These calculated values have been blurred a little, so none is exact

{"compound": "ordered zinc blende InGaAs2", "space_group": "P-4m2", "system": "Li_i migration, q = +1", "method": "approximate HSE06 hybrid DFT", "energy barrier for migration within the (0 0 1) plane [eV]": 0.28}